| compound | space group | functional | interband ε2 (1.25 eV) |
|---|---|---|---|
| AgAu<sub>5</sub>P | No. 12 | ML-r²SCAN | 33.4 |